Predictions of a model fitted to DFT for real and hypothetical materials (not first-principles results)

With ML-r2SCAN+U, we obtain for the (100) Cu5V2O12 surface (space group C2) (from the bulk band edges) an IP of 7.2 eV. With ML-HSE06 hybrid DFT, we obtain for the (100) Na6HgTe3 surface (space group I4/mmm) (from the bulk band edges) an IP of 4.2 eV. Calculations on the (0001) FeGa2F9 surface (space group P-3m1) (from the bulk band edges) with ML-r2SCAN+U yield an IP of 11.4 eV. With ML-r2SCAN meta-GGA, we obtain for the (0001) BaP2O6 surface (space group P-31m) (from the bulk band edges) an IP of 3.5 eV. With ML-r2SCAN+rVV10, we obtain for the (103) surface of Al12C5S8 (space group I-4) (from the bulk band edges) an IP of 6.1 eV. With ML-r2SCAN meta-GGA, we obtain for the (101) surface of MgGeAs2 (space group I-42d) (from the bulk band edges) an IP of 4.6 eV. With ML-HSE06 hybrid DFT, we obtain for the (13-40) Si3As2O9 surface (space group P63/m) (from the bulk band edges) an IP of 7.9 eV. With ML-r2SCAN+U, we obtain for the (010) surface of Cu2NiF8 (space group Pbcn) (from the bulk band edges) an IP of 9.8 eV. Calculations on the (001) GaS3 surface (space group P21/m) (from the bulk band edges) with ML-HSE06 hybrid DFT yield an IP of 6.1 eV. Calculations on the (10-14) surface of CaAl2Se2S2 (space group R-3m) (from the bulk band edges) with ML-r2SCAN+rVV10 yield an IP of 5.9 eV. With ML-HSE06 hybrid DFT, we obtain for the (10-13) Cs6CaS4 surface (space group P63mc) (from the bulk band edges) an IP of 3.2 eV. With ML-HSE06 hybrid DFT, we obtain for the (10-11) BaPt2S4 surface (space group P63/mcm) (from the bulk band edges) an IP of 5.5 eV. Calculations on the (111) ThZr2GeO8 surface (space group Cm) (from the bulk band edges) with ML-HSE06 hybrid DFT yield an IP of 7.8 eV. Calculations on the (100) BaAgScS3 surface (space group P21/m) (from the bulk band edges) with ML-r2SCAN+rVV10 yield an IP of 4.2 eV. With ML-HSE06 hybrid DFT, we obtain for the (010) Pb9(ClO4)2F16 surface (space group R-3) (from the bulk band edges) an IP of 8.2 eV. With ML-r2SCAN meta-GGA, we obtain for the (100) surface of ZnGa2S4 (space group Pnn2) (from the bulk band edges) an IP of 6.9 eV. Calculations on the (012) Mg2AlGa3Sn2O12 surface (space group Pna21) (from the bulk band edges) with ML-HSE06 hybrid DFT yield an IP of 8.4 eV. With ML-r2SCAN+rVV10, we obtain for the (010) surface of BaBiAgSe3 (space group Pnnm) (from the bulk band edges) an IP of 4.3 eV. With ML-r2SCAN+rVV10, we obtain for the (31-1) C3H6N7RbO2 surface (space group C2/c) (from the bulk band edges) an IP of 6.4 eV. With ML-HSE06 hybrid DFT, we obtain for the (001) surface of NaAgCl2 (space group Cmcm) (from the bulk band edges) an IP of 6.8 eV. Calculations on the (010) ordered BSe0.9375S0.0625 surface (space group Cm) (from the bulk band edges) with ML-HSE06 hybrid DFT yield an IP of 5.8 eV. With ML-r2SCAN meta-GGA, we obtain for the (001) surface of SrS2O7 (space group P-1) (from the bulk band edges) an IP of 8.7 eV. Calculations on the (310) Ag2SnTe2Se surface (space group Cmc21) (from the bulk band edges) with ML-HSE06 hybrid DFT yield an IP of 5.4 eV. With ML-r2SCAN meta-GGA, we obtain for the (010) K2Mo2O8 surface (space group P-1) (from the bulk band edges) an IP of 6.0 eV.